These notes report only estimates from a machine-learned model of what the named methods would give, not calculations or measurements. Some random noise has been added.

The table lists the ML-predicted r2SCAN interfacial segregation energy for S occupying one Si site at the interface of Si(110) with an overlayer of Mo3Ge (remark: an idealized interface) as -2.1 eV.
Note on an interstitial Na atom in the interfacial region of Y5Ge3/Si(111) (remark: an idealized interface): bulk-to-interface transfer energy (dopant energy at the best interface site minus that in the semiconductor) with ML-predicted r2SCAN is about -1.2 eV.
Entry for Te on a host lattice site where Co (hcp) meets SiGe(110) (remark: an idealized interface): ML-predicted r2SCAN dopant segregation energy (positive if the dopant prefers the semiconductor interior to every interface site) = about -1.82 eV.
Result for the B_i defect where Lu meets Si(110) (remark: an idealized interface), ML-predicted r2SCAN level, best-site segregation energy (interface minus semiconductor interior): -3.50 eV.
Result for a single Zn interstitial sitting between the PtSn2 film and the Si(001) surface (remark: an idealized interface), ML-predicted r2SCAN level, segregation energy (negative when the best interface site is more stable than a site inside the semiconductor): about -2.47 eV.
The ML-predicted r2SCAN prediction for the interface segregation energy (referenced to the dopant inside the semiconductor, negative if the best interface site attracts it) of the Al-on-Si substitution at the interface between MoNi3 (relaxed from COD 1522820) and Si(110) (remark: an idealized interface) is -1.3 eV.
The value we adopt for the ML-predicted r2SCAN bulk-to-interface segregation energy of Be at a site normally held by Si at the interface that Si(001) forms with TaPt2 (remark: an idealized interface) is about -1.8 eV.
For a system consisting of an extra vanadium atom between lattice sites at the plane of contact between TiSi (FeB type) and Ge(111) (remark: an idealized interface), the ML-predicted r2SCAN interface segregation energy (referenced to the dopant inside the semiconductor, negative if the best interface site attracts it) is about -2.8 eV.
In this work, the solute segregation energy (energy with the dopant at its preferred interface site less that with it in the semiconductor) for one Ga atom in place of a host Si atom at an interface site in the Ca5Ge3/SiGe(110) stack (remark: an idealized interface) at the ML-predicted r2SCAN level is -0.80 eV.
Evaluating the interfacial segregation energy for a single S interstitial where AuSn meets Si(001) (remark: an idealized interface) with ML-predicted r2SCAN gives about -4.0 eV.
Using ML-predicted r2SCAN, we find that the segregation energy for Cr at an interstitial site at the interface of Si(001) with an overlayer of amorphous Ga2O3 (remark: an idealized interface; a learned potential made the glass) is 0.0 eV.
In the ML-predicted r2SCAN description of the Fe_i defect at an interface site in the Sc2Sb/SiGe(001) stack (remark: an idealized interface), the bulk-to-interface segregation energy is about -2.47 eV.
The value we adopt for the ML-predicted r2SCAN interfacial segregation energy of interstitial Mo located at the Ge(110)/Na boundary (remark: an idealized interface) is -2.4 eV.
The ML-predicted r2SCAN number for the segregation energy (final minus initial energy as the dopant leaves the semiconductor interior for the best interface site) of Bi substituting for Si at the junction of LaGe (relaxed from COD 7222537) and Si(111) (remark: an idealized interface) is -1.6 eV.
The predicted minimum segregation energy (interface minus semiconductor interior, at the most favourable site) for Sr on Si(111) with the vanadium interstitial at the interface (remark: an idealized interface), using ML-predicted r2SCAN, is about -1.7 eV.
ML-predicted r2SCAN | an interstitial Mo atom at the SiGe(110) face beneath a layer of IrSi (remark: an idealized interface) | segregation energy (minimum dopant energy over interface sites minus its energy within the semiconductor) | -0.9 eV
Here the segregation energy per dopant atom for one Cr atom in an interstitial position at the junction of Cr3Ge and Ge(111) (remark: an idealized interface) is given by ML-predicted r2SCAN as -3.7 eV.
As for interstitial S at the boundary between Si(001) and a film of amorphous SiO1.22N0.52 (remark: an idealized interface; a learned potential made the glass), the segregation energy per dopant atom with ML-predicted r2SCAN comes out at -1.65 eV.
